Estimates, from a fitted model

compound | ML-estimated volume per atom [Å³ per atom]
AsCS$_{3}$ClPF$_{6}$ | 18.8
Zr$_{2}$I$_{2}$Se$_{3}$H$_{3}$Rh | 23
Tm$_{5}$(GeN)$_{2}$ | 19.1
Zn$_{2}$Ca$_{2}$BiAsO | 21
TeF$_{4}$O | 15.3
Fd-3m Zn3Co2Ge | 13.4
CsTe$_{2}$Au$_{3}$ | 33
Fd-3m SrIn2Se4 | 29
LaB$_{5}$ClO$_{11}$ | 13.4
Iba2 BaLuB5O10 | 11.6
Na$_{14}$Cr$_{5}$PO$_{17}$ | 12.8
GaCs7C2N4OF4 | 24
calcium manganese gallium silicide (Ca$_{3}$Mn$_{2}$Ga$_{6}$Si$_{8}$) | 17.8
Ta$_{2}$Tl$_{2}$As$_{7}$HO$_{24}$ | 15.0
Sr$_{0.2}$Ca$_{3.8}$P$_{2}$O | 22
I4/mmm CeCu2Sn2 | 21
EuNiSF | 16.2
K$_{2}$Sr$_{3}$Cu$_{2}$As$_{6}$O$_{21}$ | 14.6
potassium copper silver oxide (KCu$_{3}$Ag$_{4}$O$_{6}$) | 14.3
TeH$_{2}$SeO$_{5}$F | 12.6
H$_{4}$MoOCl$_{6}$ (#15) | 18.1
Ce2Eu3Al8Ga2 | 23
FeCoC$_{2}$N$_{3}$F$_{5}$ | 13.9
Ba2MgIrO6 | 13.4